| crystal | symmetry | functional | effective mass of electrons [mₑ] |
|---|---|---|---|
| Rb2UBr5F | Cm, No. 8 | ML-r²SCAN+U | 21.5 |
| Ba2PdGeO6 | R3, No. 146 | ML-r2SCAN | 2.35 |
| LaSi2NbO7 | C2, No. 5 | ML-r2SCAN | 6.4 |
| Tl11H11ClO5Zn | P-1, No. 2 | ML-r²SCAN+rVV10 | 0.52 |
| RbKGeS3 | P-1, No. 2 | ML-r²SCAN+rVV10 | 1.35 |
| LaYV2O8 | I-4m2, No. 119 | ML-r²SCAN+U | 1.13 |
| Al2Ga2CoPtF16 | P21 | ML-r²SCAN+U+rVV10 | 18.4 |
| Cu4Ga3AlSe8 | P-42m, No. 111 | ML-HSE06+SOC | 0.132 |
| C20H40Cl2CoN8O6 | P-1, No. 2 | ML-r²SCAN+rVV10 | 35 |
| PtSb2S4 | C2/m, No. 12 | ML-r²SCAN+rVV10, without spin-orbit coupling, over all directions | 0.44 |
| HgCrO4 | Pnma | ML-r2SCAN | 2.49 |
| K2Ca2OsO6 | C2/m | ML-r2SCAN | 12.2 |
| C10H10ClN3O2S | P-1, No. 2 | ML-r²SCAN+rVV10 | 7.2 |
| BaCaGdNbO6 | I-42m, No. 121 | ML-r2SCAN | 0.97 |
| KTlBiF6 | P31c, No. 159 | ML-r2SCAN | 2.34 |
| SrFe3O4 | P-3m1, No. 164 | ML-HSE06+SOC | 0.52 |
| BaCaTi2O6 | P4/mmm, No. 123 | ML-HSE06 with spin-orbit coupling where it matters, over all directions | 0.70 |
| RbK5F6 | Imma | ML-r2SCAN | 0.53 |
| BaCa2Pd3O6 | Cmcm, No. 63 | ML-r²SCAN+U | 2.60 |
| Tb3YN4 | Pm-3m | ML-r2SCAN | 0.187 |
| Li3Y4AgSe2S6 | R-3m | ML-r2SCAN | 0.71 |
| CsCd2Br2Cl | Cmcm, No. 63 | ML-r²SCAN+rVV10 | 0.46 |
| DyO(AsO4) | C2/c, No. 15 | ML-r2SCAN | 2.38 |
| Cu2TiS3 | C2/m, No. 12 | ML-r²SCAN+rVV10 | 1.26 |